{"formula": "HfZn on CdZnTe2(110)", "xc": "ML-DFT-r2SCAN", "interface energy [J/m²]": 0.7}
{"formula": "TaRh3 in contact with β-Ga2O3(001)", "xc": "ML-DFT-r2SCAN", "interface energy [J/m²]": 1.8}